These calculated values have been blurred a little, so none is exact.

Estimated segregation energy from the bulk for the As impurity occupying Si site 13 in the amorphous Ti₀.₅₀Si₀.₅₀ contact film on Si (sample 8, neighbouring atoms: 6 Ti and 1 Si) (approximate r2SCAN (VASP, relaxed)): -0.8 eV.
The approximate r2SCAN+rVV10 with HSE06 band edges data give the valence offset (film less substrate) for an AlInN₂ (010) [wurtzite (10-10)]/4H SiC (112̄0) junction as about -0.1 eV.
According to approximate r²SCAN, the conduction band offset (AlN less GaN) for the AlN-on-GaN(0001) heterointerface equals 1.33 eV.
We consider a TiO₂ (112) (I4₁/amd)/t-HfO₂ (100) junction, for which the approximate r2SCAN+rVV10 with HSE06 band edges valence offset (film less substrate) is about -0.60 eV.
For the copper interstitial at the interface between In₀.₅Ga₀.₅As and the InP(001) substrate (1.43·10¹⁴ at./cm²), the approximate HSE segregation energy (from the interior of In0.5Ga0.5As) is about 0.19 eV.
In approximate HSE, the migration barrier (in all three dimensions) associated with N migration by the vacancy mechanism in GaP (F-43m, zinc-blende, on P's site, paired with a vacancy of P, charge +1) (remark: At the lowest form or the saddle a carrier is only weakly bound, and spreads over much of the supercell) is about 2.6 eV.
Checked the approximate HSE binding energy (positive if they attract) (v_O(+1) + v_O(+2) → v_O–v_O(+3)) for an oxygen divacancy (V_O–V_O) in monoclinic HfO₂ and got about -0.5 eV.
This section concerns the GaAs–Al₀.₀₆₂₅In₀.₉₃₇₅P heterointerface grown on Al₀.₄₃₇₅Ga₀.₅₆₂₅As(001), whose hole barrier from the first layer into the second in approximate HSE06 with spin–orbit coupling is 0.28 eV.
The energy relative to the main interface site (in place of Si, in the interior of Si) obtained with approximate HSE for lead occupying Ge or Si lattice sites at the interface of germanium on (001)-oriented silicon (1.69·10¹⁴ at./cm²) is about 0.1 eV.
Here the metastable transition level below conduction band (0/-1) for a pair made of a substitutional Cd impurity at the Ga site and a substitutional Li impurity at the Ga site (Cd_Ga–Li_Ga) in alpha-GaN (remark: the host may rearrange around Cd_Ga–Li_Ga(0)) is given by approximate HSE as 2.38 eV.
For As on Ga's site next to Si on Ga's site in zinc-blende GaAs (F-43m), the binding energy (positive if they attract) (As_Ga(+1) + Si_Ga(+1) → As_Ga–Si_Ga(+2)) at the approximate r²SCAN level of theory is about -0.41 eV.
Note that the approximate HSE binding energy (positive if they attract) (between neutral defects) for a vacancy of Si next to interstitial Li in diamond cubic Si (Fd-3m) (remark: the atom fills the vacancy) is 1.32 eV.
